# Approximate values from a learned model for materials that may not exist (not first-principles results)

| Compound | Symmetry | Functional | Lattice vibrational free energy at 600 K [meV/atom] |
|---|---|---|---|
| rhombohedral BaY3B4O12 | R32, rhombohedral | ML-r2SCAN meta-GGA | -25 |
| orthorhombic cobalt vanadium oxide (CoVO4) | Cmcm, orthorhombic | ML-r2SCAN meta-GGA | -2 |
| tetragonal ordered Ba0.5Sr0.5AgSF | P4mm, tetragonal | ML-r2SCAN meta-GGA | -180 |
| monoclinic zinc indium phosphide (Zn3In2P4) | C2/c, monoclinic | ML-r²SCAN+rVV10 | -144 |
| monoclinic CrCdTeO6 | C2, monoclinic | ML-r2SCAN meta-GGA | -37 |
| trigonal lanthanum yttrium gallium oxide (La2YGa3O9) | P3c1, trigonal | ML-r2SCAN meta-GGA | -62 |
| orthorhombic ZnMg2GeS4 | Pmn2_1, orthorhombic | ML-r2SCAN meta-GGA | -122 |
| monoclinic VO5P | Cc, monoclinic | ML-r²SCAN+U | 4 |